Estimates, from a fitted model

# ML-estimated characteristic Debye temperature [K]; ML-estimated incompressibility [gigapascals]; ML-estimated heat conductivity [W m⁻¹ K⁻¹]; ML-estimated shear modulus [GPa]
Fe11Ni8 (space group Pbam) = 396 151 68 62
Ge0.15Mg0.85Pd1.25Sb = 247 91 17.0 32
CsNdTe4 (space group P4/nbm) = 163 28.2 0.80 15
Li2MgGe = 463 42.7 3.43 36
MnAsRh3O5 = 375 180 4.28 57
Er2As3H3O9 = 315 59 1.98 26
HfOsBi = 218 152 8.1 61
NaBiRu = 184 48.7 5.8 23
BaW5 = 253 162 16.8 75
LuNiGe (space group P63mc) = 302 123 15.6 61
Fe2.92Ge0.22Si0.8Te2 = 232 49.7 4.07 27
ZnMg(SiO3)2 (space group C2/c) = 635 123 4.98 74
Ca3Dy3B5O15 = 501 129 3.12 56
Zr3Si (space group Pm-3n) = 304 113 9.6 63
Nb0.95Ta0.05B2 = 826 300 86 220
CeB2Pd2C = 367 163 16.0 68
Mn2Pb3MoO9 = 269 71 1.20 35
MgSnAs2 = 265 54 5.6 24
RbRe2Se6 = 146 24.2 1.72 13
BMo3 = 547 298 38.6 150
Au2SbSi2 = 215 95 20.9 32
Ce3Sn13Pt4 = 212 89 13.4 36
Na0.88Ta3O1.11N2.89 = 382 244 16.3 130
Se0.03O0.97 = 206 7.0 1.99 5.3